Machine-learning estimates, not calculations

| Compound | System | Method | Neutral-state association energy [eV] |
|---|---|---|---|
| m-HfO2 | one Zr atom in place of a host Hf atom next to H at an interstitial site | estimated HSE06 | 0.21 |